Calculated results with some random noise added

* diamond-cubic carbon (space group Fd-3m, No. 227), migration of the Si_C–V_C pair, q = -2: approximate HSE06 migration barrier (in all three dimensions) 8.32 eV
* diamond cubic silicon (space group Fd-3m, No. 227), interstitial hydrogen atom adjacent to substitutional silver (Hᵢ–Ag_Si): approximate HSE06 binding energy (positive if they attract) (between neutral defects) 1.72 eV
* hafnium silicate (HfSiO₄) (space group I4₁/amd, No. 141), silicon vacancy adjacent to phosphorus at the silicon position (VSi–PSi): approximate HSE06 (remark: P_Si–v_Si can rearrange into a lower defect; v_Si can rearrange into a lower defect) binding energy (positive if they attract) (P_Si(+1) + v_Si(-1) → P_Si–v_Si(0)) 0.65 eV
* β-gallium oxide (space group C2/m, No. 12), oxygen vacancy adjacent to magnesium at the gallium position (VO–MgGa): approximate HSE06 binding energy (positive if they attract) (Mg_Ga(-1) + v_O(0) → Mg_Ga–v_O(-1)) 0.09 eV
* fluorite calcium fluoride, fluorine vacancy adjacent to yttrium at the calcium position (VF–YCa): approximate HSE06 binding energy (positive if they attract) (Fermi level at mid-gap) -0.87 eV
* zinc-blende Si₀.₅Ge₀.₅, gallium at the silicon position adjacent to boron at the silicon position (GaSi–BSi), atomically ordered alloy: approximate HSE06 (remark: B_Si–Ga_Si(-2) can rearrange into a lower defect; B_Si(-1) can rearrange into a lower defect) binding energy (positive if they attract) (Fermi level at the conduction band's bottom) 0.17 eV
* α-quartz silica (space group P3₂21, No. 154), interstitial lithium atom adjacent to germanium at the silicon position (Liᵢ–Ge_Si): approximate HSE06 (remark: the host may rearrange around Li_i(-1)) binding energy (positive if they attract) (Fermi level at the conduction band's bottom) 2.12 eV
* zinc-blende GaSb (space group F-43m), Ga on Sb's site next to a vacancy of Sb: approximate HSE06 (remark: Ga_Sb–v_Sb can rearrange into a lower defect; v_Sb can rearrange into a lower defect) binding energy (positive if they attract) (Ga_Sb(-2) + v_Sb(+1) → Ga_Sb–v_Sb(-1)) 1.01 eV
* 3C-silicon carbide (space group F-43m, No. 216), diffusion of interstitial gallium, q = +3: approximate r2SCAN migration barrier (in all three dimensions) 3 eV
* 2H-molybdenum disulfide, sulfur vacancy adjacent to niobium at the molybdenum position (VS–NbMo): approximate HSE06 binding energy (positive if they attract) (between neutral defects) -0.6 eV
* 2H-tungsten diselenide, tungsten divacancy (VW–VW): approximate HSE06 (remark: the host may rearrange around v_W–v_W(-1)) binding energy (positive if they attract) (v_W(-1) + v_W(0) → v_W–v_W(-1)) 2.72 eV
* wurtzite aluminum nitride (space group P6₃mc, No. 186), diffusion of interstitial carbon, q = -2: approximate r2SCAN (remark: In r2SCAN a form with the displaced host atom further from the guest, or the host further rearranged, lies up to 0.1 eV below the lowest compact form) migration barrier (in all three dimensions) 2.17 eV
* wurtzite zinc oxide, native zinc interstitial adjacent to silver at the zinc position (Znᵢ–Ag_Zn): approximate HSE06 binding energy (positive if they attract) (Fermi level at the valence band's top) 0.69 eV
* rutile titanium dioxide, gallium at the titanium position adjacent to gallium at the titanium position (GaTi–GaTi): approximate HSE06 (remark: sensitive to the host's soft mode; Ga_Ti–Ga_Ti can rearrange into a lower defect) binding energy (positive if they attract) (Ga_Ti(0) + Ga_Ti(0) → Ga_Ti–Ga_Ti(0)) 0.29 eV
* monoclinic zirconia (space group P2₁/c, No. 14), scandium at the zirconium position adjacent to fluorine at the oxygen position (ScZr–FO): approximate HSE06 transition level above valence band (+1/0) 0.74 eV
* zinc-blende ZnS (space group F-43m, No. 216), diffusion of interstitial antimony, q = -1: approximate r2SCAN (remark: In r2SCAN a form with the displaced host atom further from the guest, or the host further rearranged, lies up to 0.2 eV below the lowest compact form) migration barrier (in all three dimensions) 1.05 eV
* hcp cobalt (space group P6₃/mmc, No. 194), migration of the Ga_Co–V_Co pair: approximate r2SCAN migration barrier (in all three dimensions) 0.79 eV
* CuAu-I ordered In₀.₅Ga₀.₅As, sulfur at the arsenic position adjacent to beryllium at the gallium position (SAs–BeGa), atomically ordered alloy: approximate HSE06 binding energy (positive if they attract) (Be_Ga(-1) + S_As(+1) → Be_Ga–S_As(0)) 0.44 eV
* A-type lanthanum oxide, interstitial hydrogen atom adjacent to nitrogen at the oxygen position (Hᵢ–N_O): approximate HSE06 binding energy (positive if they attract) (Fermi level at mid-gap) 1.52 eV
* hexagonal gallium nitride, indium at the gallium position adjacent to carbon at the nitrogen position (InGa–CN): approximate HSE06 (remark: the host may rearrange around C_N(+3)) binding energy (positive if they attract) (C_N(+3) + In_Ga(0) → C_N–In_Ga(+3)) 0.76 eV
* rutile tin dioxide, antimony at the tin position adjacent to fluorine at the oxygen position (SbSn–FO): approximate HSE06 binding energy (positive if they attract) (F_O(+1) + Sb_Sn(+1) → F_O–Sb_Sn(+2)) -0.66 eV
* ordered Hf₀.₅Zr₀.₅O₂ (space group Pc, No. 7), yttrium at the hafnium position (YHf), atomically ordered alloy: approximate HSE06 transition level above valence band (0/-1) 0.13 eV
* rutile germanium dioxide (space group P4₂/mnm, No. 136), gallium at the germanium position (GaGe): approximate HSE06 transition level above valence band (0/-1) -0.08 eV
* orthorhombic disilicon dinitride oxide (space group Cmc2₁, No. 36), diffusion of interstitial hydrogen, q = +1: approximate r2SCAN migration barrier (along [0 0 1]) 1.7 eV